{"formula": "In0.6875Ga0.3125As/MgS on Ge(110)", "xc": "ML-HSE06+SOC", "remark": "this method failed a lab check", "Ev(In0.6875Ga0.3125As) - Ev(MgS) [eV]": 2.54}
{"formula": "junction between In0.25Ga0.75As0.6875Sb0.3125 and In0.375Ga0.625As0.0625P0.9375, strained to InP (001)", "xc": "ML-HSE06+SOC", "remark": "this method failed a lab check", "Ev(In0.25Ga0.75As0.6875Sb0.3125) - Ev(In0.375Ga0.625As0.0625P0.9375) [eV]": 0.48}
{"formula": "junction between InP and Al0.625Ga0.375As0.6875Sb0.3125, strained to InP (110)", "xc": "ML-HSE06+SOC", "remark": "this method failed a lab check", "Ev(InP) - Ev(Al0.625Ga0.375As0.6875Sb0.3125) [eV]": -0.52}
{"formula": "junction between GaP and InAlSb (In fraction 0.1875), strained to InAs0.25Sb0.75 (001)", "xc": "ML-HSE06+SOC", "remark": "this method failed a lab check", "Ev(GaP) - Ev(In0.1875Al0.8125Sb) [eV]": 0.17}
{"formula": "GaAs0.625Sb0.375/Ge on GaAs(001)", "xc": "ML-HSE06+SOC", "remark": "this method failed a lab check", "Ev(GaAs0.625Sb0.375) - Ev(Ge) [eV]": -0.05}
{"formula": "junction between InGaN (In fraction 0.25) and Mg0.0625Cd0.0625Zn0.875O, strained to ZnO (10−10)", "xc": "ML-HSE06+SOC", "remark": "this method failed a lab check", "Ev(In0.25Ga0.75N) - Ev(Mg0.0625Cd0.0625Zn0.875O) [eV]": 0.14}
{"formula": "junction between InGaAs (In fraction 0.125) and AlAs, strained to GaSb (001)", "xc": "ML-HSE06+SOC", "remark": "this method failed a lab check", "Ev(In0.125Ga0.875As) - Ev(AlAs) [eV]": 0.50}
{"formula": "junction between In0.375Ga0.625As0.875Sb0.125 and In0.5Ga0.5As0.5P0.5, strained to GaSb (001)", "xc": "ML-HSE06+SOC", "remark": "this method failed a lab check", "Ev(In0.375Ga0.625As0.875Sb0.125) - Ev(In0.5Ga0.5As0.5P0.5) [eV]": 0.20}